Estimates, from a fitted model

Columns: ML-estimated enthalpy of formation ΔH_f [eV per atom]; ML-estimated coefficient of thermal conductivity [W/(m K)]
GaSCl7, -0.76, 1.21
FCl, -0.50, 1.77
Na2In3Ni3, -0.16, 23.0
Lu3Cu2, -0.26, 10.9
NbO3, -2.63, 4.03
MoSi15, -0.04, 18.4
Pd5MgSe, -0.44, 24.8
OS, -0.85, 4.33
Ho2MnO5, -3.25, 2.85
Mo0.21Au1.79, 0.11, 22.0
Na2ZrAl2Si2Ni2, -0.50, 9.5
Na3Tl2, -0.15, 23.4
Ti5Tl3, -0.13, 2.61
Nb2SO8, -2.29, 3.40
Sm2SeCl4, -2.52, 0.87
HfTe, -0.80, 4.99
I-42d CuCoS2, -0.45, 8.5
MgHfO3 (magnesium hafnate), -3.55, 7.2
VP3.94As0.06, -0.41, 8.4
P6O11, -2.15, 5.00
Nd2RuO2, -2.43, 10.7
CaHg3PO4, -1.81, 1.25
Na3DyI6, -1.52, 0.52
NiSn2, -0.24, 52